According to ML-DFT (r2SCAN), rhombohedral Y8P3SSe4 (R-3m, No. 166) has a formation energy per atom of -2.09 eV atom⁻¹.

According to ML-r²SCAN+rVV10, monoclinic Na2Li2P2S6 (C2/m, No. 12) has a formation energy per atom of -0.99 eV atom⁻¹.

According to ML-r²SCAN+rVV10, monoclinic Zn2TeS (Cm, No. 8) has a formation energy per atom of -0.70 eV atom⁻¹.

According to ML-r²SCAN+rVV10, tetragonal SrCa2GeO5 (P4/ncc, No. 130) has a formation energy per atom of -2.91 eV atom⁻¹.